Machine-learning estimates, not calculations

[ML-predicted r2SCAN+rVV10] monoclinic Ni3Sn4(100) grown on CrB-type TaB(010): work of separation = 4.55 J/m²